Estimated by a model fitted to DFT

ML-predicted HSE06 predicts that the Mo_Si-N_Si complex in diamond cubic Si has a binding energy (positive if they attract) (Mo_Si(0) + N_Si(0) → Mo_Si–N_Si(0)) of 1.86 eV.
estimated HSE06 gives substitutional Ag on the Hf sublattice next to C in place of one O atom in monoclinic HfO2 an energy released by the reaction Ag_Hf(-3) + C_O(+3) → Ag_Hf–C_O(0) of 3.62 eV.
surrogate HSE06 gives substitutional O on the Zn site next to substitutional F on the O site in wurtzite ZnO (P63mc) a fixed-charge binding energy for F_O(+1) + O_Zn(-1) → F_O–O_Zn(0) of 1.86 eV.
ML-predicted HSE06 predicts that Sr replacing a La atom beside B substituting for La in hexagonal La2O3 has a binding energy (positive if they attract) (Fermi level at the conduction band's bottom) of -0.19 eV.
surrogate HSE06 gives P on Si's site next to Y on Si's site in α-quartz SiO2 a binding energy evaluated at the conduction band's bottom of 0.35 eV.
ML-HSE06 gives substitutional Ag on the C site in the first coordination shell of S at a site normally held by C in C (Fd-3m) a binding energy of the -1 complex of 5.29 eV.
ML-estimated HSE06 gives P substituting for Ti and C at an interstitial site side by side in rutile TiO2 a complex binding energy for total charge +3 of 1.16 eV.
surrogate HSE06 gives a nearest-neighbor pair of Si replacing a N atom and an As_N substitution in wurtzite AlN (P63mc) a binding energy, neutral complex from neutral partners of 0.59 eV.
ML-HSE06 predicts that Sr replacing a Hf atom beside Ca at a Hf site in Hf0.5Zr0.5O2 in hafnia's polar orthorhombic form, with Hf and Zr in alternate (001) planes has a binding energy (positive if they attract) (Ca_Hf(-2) + Sr_Hf(0) → Ca_Hf–Sr_Hf(-2)) of 0.49 eV.
ML-predicted HSE06 predicts that W substituting for Ga as a nearest neighbour of the Ga monovacancy in wurtzite GaN has a binding energy of the neutral pair of 5.13 eV.
estimated HSE06 predicts that a complex of beryllium on the silicon site and substitutional titanium on the silicon sublattice in beta-Si3N4 (P63/m) has a neutral complex dissociation energy of 0.4 eV.
surrogate HSE06 gives an empty Ga lattice site adjacent to an extra Mn atom between lattice sites in beta-Ga2O3 (C2/m) a complex binding energy, v_Ga(-3) + Mn_i(+2) → v_Ga–Mn_i(-1) of 4.22 eV.
surrogate HSE06 gives a complex of C on the O site and substitutional W on the Y sublattice in bixbyite Y2O3 a binding energy associated with C_O(+3) + W_Y(+2) → C_O–W_Y(+5) of 0.21 eV.
surrogate HSE06 gives As at a site normally held by O and W occupying one Zr site on neighbouring sites in monoclinic ZrO2 a binding energy (positive if they attract) (As_O(+5) + W_Zr(+2) → As_O–W_Zr(+7)) of -1.3 eV.
estimated HSE predicts that Sb on Si's site next to vanadium (V, which isn't a vacancy) on Si's site in 4H-SiC (P63mc) has a binding energy of the complex (isolated defects minus complex) for Sb_{Si}[+] + vanadium_{Si}[0] -> (Sb_{Si}-vanadium_{Si})[+] of 0.11 eV.
ML-predicted HSE06 gives rhenium substituting for indium next to substitutional zinc on the gallium sublattice in InGaZnO4 (P2/m) (an ordered alloy) a binding energy, neutral complex from neutral partners of 2.68 eV.
ML-predicted HSE06 gives hafnium at a zinc site next to lithium in place of one zinc atom in cubic ZnSe a binding energy of the complex formed via Hf_Zn(+1) + Li_Zn(-1) → Hf_Zn–Li_Zn(0) of 0.45 eV.
ML-estimated HSE06 predicts that a complex of the Fe_Al substitutional defect and Mg occupying one Al site at nearest-neighbour separation in alpha-Al2O3 (R-3c) has a pair binding energy for a Fermi level at the valence band's top of 0.15 eV.
ML-predicted HSE06 predicts that the nearest-neighbour configuration of the Zn_Ga substitutional defect and the Mn_i defect in zinc-blende GaAs has a binding energy of the pair in charge state +1 of 0.87 eV.
surrogate HSE06 predicts that the nearest-neighbour pair of a vacancy on the Mg sublattice and the Mg monovacancy in MgO (Fm-3m) has a pair binding energy at total charge -3 of -0.13 eV.
estimated HSE06 gives a N atom occupying an O site next to Zn substituting for Ge in rutile GeO2 an energy released by the reaction N_O(-1) + Zn_Ge(-2) → N_O–Zn_Ge(-3) of -1.23 eV.
ML-HSE06 predicts that the Ta_B substitutional defect as a nearest neighbour of Y occupying one B site in c-BAs has a binding energy (positive if they attract) (Ta_B(+1) + Y_B(0) → Ta_B–Y_B(+1)) of 0.21 eV.
estimated HSE06 gives As occupying one N site as a nearest neighbour of substitutional C on the B site in h-BN (P63/mmc) a binding energy (positive if they attract) (between neutral defects) of 1.47 eV.
surrogate HSE06 predicts that Mg on W's site next to Zr on W's site in bulk 2H-WSe2 has a binding energy with the Fermi level at the conduction band's bottom of -1.58 eV.